ML estimates (not simulated directly).

At the ML-HSE06 level, the (010) surface of ZnVS2O7 (P21/c) (from the bulk band edges) shows an electron affinity (EA) of 1.79 eV.
At the ML-r2SCAN level, the ordered MgZr₀.₅Ti₀.₅N₂(201) surface (P2/m, no. 10) (from the bulk band edges) shows an electron affinity (EA) of 3.36 eV.
According to ML-r2SCAN, the Sr₃Al₂N₄(101) surface (C2/c, no. 15) (from the bulk band edges) has an electron affinity (EA) of -0.10 eV.
According to ML-HSE06, the Sr₂Cd₂Sn₂S₃O₃(111) surface (C2/c, no. 15) (from the bulk band edges) has an electron affinity (EA) of 2.52 eV.
According to ML-r2SCAN, the RbNa₂La(PO₄)₂(011̄1) surface (P3̄m1, no. 164) (from the bulk band edges) has an electron affinity (EA) of 0.47 eV.
According to ML-HSE06, the ZnIn₄P₄S(011̄20) surface (R3m, no. 160) (from the bulk band edges) has an electron affinity (EA) of 4.03 eV.
According to ML-HSE06, the (001) surface of BeGe2P2 (P222) (from the bulk band edges) has an electron affinity (EA) of 4.20 eV.
At the ML-HSE06 level, the (011) surface of Cu2TiF8 (I222) (from the bulk band edges) shows an electron affinity (EA) of 6.18 eV.